Predictions of a model fitted to DFT for possibly hypothetical materials (not simulated directly):

| Crystal | Symmetry | Case | Functional | Remark | Defect formation energy at mid-gap under the most favorable growth conditions [eV] |
|---|---|---|---|---|---|
| Cu2SiTe3 | Cc | K at an interstitial site (K(i)) | an ML model of the study of a defect (r²SCAN+rVV10, against HSE06's band edges) | further charges may be stable | 2.8 |
| GeO4Ti | I41/a | Li at an interstitial site (Li(i)) | an ML model of the study of a defect (r²SCAN, against HSE06's band edges) | further charges may be stable | 0.8 |